Estimates for ideal, clean interfaces

With ML-estimated r²SCAN+rVV10, we obtain for a film of Cu₁₅Si₄(110) on HfTe₅(021) a work of separation of 1.34 J/m².
With ML-estimated r²SCAN+rVV10, we obtain for Pnma PbCl2(001) on F-43m AlSb(111)A a work of separation of 0.89 J/m².
Calculations on a film of TiSi₂(010) [Fddd] on PrMg(111) with ML-estimated r²SCAN+rVV10 yield a work of separation of 2.61 J/m².
Calculations on a film of TaB₂(101̄2) on cubic NbN(100) with ML-estimated r²SCAN+rVV10 yield a work of separation of 3.99 J/m².
With ML-estimated r²SCAN+rVV10, we obtain for P63/mmc Zr(10-10) on P213 CoSi(100) a work of separation of 4.11 J/m².
With ML-estimated r²SCAN+rVV10, we obtain for Pnnm Zr2Se(100) on P63/mmc CaIn2P2(0001) (remark: this method failed a lab check: work of separation) a work of separation of 1.55 J/m².
Calculations on P-6m2 ZrTe(10-11) on I4/mcm TiSb2(110) with ML-estimated r²SCAN+rVV10 yield a work of separation of 1.91 J/m².
Calculations on Fm-3m NbC(100) on P6/mmm YCu5(0001) with ML-estimated r²SCAN+rVV10 yield a work of separation of 2.51 J/m².